Machine-learning estimates, not calculations

| Crystal | Space group | System | Theory | Energy gain upon Hf_O(0) + Y_Hf(-1) → Hf_O–Y_Hf(-1) [eV] |
|---|---|---|---|---|
| monoclinic HfO2 | P21/c | Hf on O's site next to Y on Hf's site | surrogate HSE06 | 0.39 |